ML estimates for materials that may not exist (not first-principles results).

Q: What does ML-DFT-r2SCAN give for Y2Tl3Te2AsO4 (space group P-1)?
A: The κL,min is 0.42 W/m·K.

Task: estimate the ML-r²SCAN+rVV10 result for Ba4O3S (space group R-3m).
Answer: κL,min 0.61 W/m·K

Task: estimate the ML-DFT-r2SCAN result for MnPdPt (space group I4/mmm) (remark: probably metallic, and in good metals electrons carry most of the heat).
Answer: κL,min 0.8 W/m·K

Task: estimate the ML-DFT-r2SCAN result for Ni2PtSi (space group Fmmm) (remark: probably metallic, and in good metals electrons carry most of the heat).
Answer: κL,min 1.1 W/m·K

Q: What does ML-DFT-r2SCAN give for LaSc3PtBr (space group Cm) (remark: probably metallic, and in good metals electrons carry most of the heat)?
A: The κL,min is 0.54 W/m·K.

Task: estimate the ML-DFT-r2SCAN result for RhAlCr4S8 (space group F-43m).
Answer: κL,min 1.1 W/m·K

Q: What does ML-DFT-r2SCAN give for Ti2V5B4 (space group C2/m) (remark: probably metallic, and in good metals electrons carry most of the heat)?
A: The κL,min is 2.2 W/m·K.

Q: What does ML-DFT-r2SCAN give for Mn4Cu3In (space group P4/mmm) (remark: probably metallic, and in good metals electrons carry most of the heat)?
A: The κL,min is 0.9 W/m·K.

Q: What does ML-DFT-r2SCAN give for SrCaTa10P4Pt2 (space group P4/mmm) (remark: probably metallic, and in good metals electrons carry most of the heat)?
A: The κL,min is 0.70 W/m·K.

Task: estimate the ML-DFT-r2SCAN result for Zn3Cd2NiS8 (space group P21/c).
Answer: κL,min 0.68 W/m·K

Task: estimate the ML-DFT-r2SCAN result for Sc5MgAu6 (space group Immm) (remark: probably metallic, and in good metals electrons carry most of the heat).
Answer: κL,min 0.60 W/m·K

Q: What does ML-DFT-r2SCAN give for Ca3Rh2Pt2Se4 (space group P-3m1) (remark: probably metallic, and in good metals electrons carry most of the heat)?
A: The κL,min is 0.57 W/m·K.

Task: estimate the ML-DFT-r2SCAN result for Cr6Si5Ni4B6Rh15 (space group P4/mbm) (remark: probably metallic, and in good metals electrons carry most of the heat).
Answer: κL,min 1.4 W/m·K

Q: What does ML-r²SCAN+U give for MgCrO3 (space group Pnma)?
A: The κL,min is 2.5 W/m·K.

Task: estimate the ML-DFT-r2SCAN result for Ti6Be6B2C (space group Fm-3m) (remark: probably metallic, and in good metals electrons carry most of the heat).
Answer: κL,min 2.4 W/m·K

Task: estimate the ML-DFT-r2SCAN result for AgCoCdSiSe4 (space group I-4).
Answer: κL,min 0.50 W/m·K